Estimates from a network trained on simulations for known or invented materials (not first-principles results).

Q: What does ML-r²SCAN give for Nb4Zr3Co2 intermetallic (space group P-3m1)?
A: The absorptive part of the interband relative permittivity at 5 eV is 12.0.

Task: estimate the ML-r²SCAN result for NbO (space group Fm-3m).
Answer: absorptive part of the interband relative permittivity at 5 eV 3.73

Task: estimate the ML-r²SCAN result for ZrTiAs (zirconium titanium arsenide) (space group I4/mmm).
Answer: absorptive part of the interband relative permittivity at 5 eV 9.9

Task: estimate the ML-r2SCAN+rVV10 result for Ba3Pd2P3 (space group Cmcm).
Answer: absorptive part of the interband relative permittivity at 5 eV 6.61

Task: estimate the ML-r²SCAN result for CeOs4P12 (space group P21/c).
Answer: absorptive part of the interband relative permittivity at 5 eV 17.5

Task: estimate the ML-r²SCAN result for LaCo2Ni intermetallic (space group R3m).
Answer: absorptive part of the interband relative permittivity at 5 eV 5.96

Q: What does ML-r²SCAN give for Ca3Mg2Mn7 intermetallic (space group R-3m)?
A: The absorptive part of the interband relative permittivity at 5 eV is 4.78.

Q: What does ML-r²SCAN give for ScAg5Mo6 intermetallic (space group Immm)?
A: The absorptive part of the interband relative permittivity at 5 eV is 8.34.

Task: estimate the ML-r²SCAN result for Y2Fe14Co3 intermetallic (space group R-3m).
Answer: absorptive part of the interband relative permittivity at 5 eV 6.15

Task: estimate the ML-r²SCAN result for Mn2CuS5 (manganese copper sulfide) (space group C2/m).
Answer: absorptive part of the interband relative permittivity at 5 eV 6.12

Q: What does ML-r²SCAN give for Sc2CrB2 (scandium chromium boride) (space group P4/mbm)?
A: The absorptive part of the interband relative permittivity at 5 eV is 8.04.

Q: What does ML-r²SCAN give for ZrNb5O4 (zirconium niobium oxide) (space group C2/m)?
A: The absorptive part of the interband relative permittivity at 5 eV is 8.04.

Q: What does ML-r²SCAN give for ordered Ca6LaMg1.75Cd0.25 (space group P4/mmm)?
A: The absorptive part of the interband relative permittivity at 5 eV is 2.74.

Task: estimate the ML-r²SCAN result for SrNi2As (strontium nickel arsenide) (space group Pnma).
Answer: absorptive part of the interband relative permittivity at 5 eV 5.60

Task: estimate the ML-r²SCAN result for CsGaPdPtAu (space group P3m1).
Answer: absorptive part of the interband relative permittivity at 5 eV 3.79

Task: estimate the ML-r²SCAN result for RhBi2 intermetallic (space group Fm-3m).
Answer: absorptive part of the interband relative permittivity at 5 eV 8.24

Task: estimate the ML-r²SCAN result for NbGaAl2 (space group I4/mmm).
Answer: absorptive part of the interband relative permittivity at 5 eV 17.9

Q: What does ML-r²SCAN give for NbV6Y6 intermetallic (space group P6/mmm)?
A: The absorptive part of the interband relative permittivity at 5 eV is 6.30.

Q: What does ML-r²SCAN give for LaMnZn2 intermetallic (space group P4/mmm)?
A: The absorptive part of the interband relative permittivity at 5 eV is 6.43.

Task: estimate the ML-r²SCAN result for tungsten monoboride (space group I41/amd).
Answer: absorptive part of the interband relative permittivity at 5 eV 12.7

Task: estimate the ML-r²SCAN result for Ni2CuSn4 intermetallic (space group R-3m).
Answer: absorptive part of the interband relative permittivity at 5 eV 7.31

Task: estimate the ML-r2SCAN+rVV10 result for ordered Y3PSe0.5Te1.5 (space group C2/m).
Answer: absorptive part of the interband relative permittivity at 5 eV 9.5

Task: estimate the ML-r²SCAN result for YSc3P2Se2 (space group R-3m).
Answer: absorptive part of the interband relative permittivity at 5 eV 8.8

Q: What does ML-r²SCAN give for CaAg3Zn8 (space group P3m1)?
A: The absorptive part of the interband relative permittivity at 5 eV is 3.66.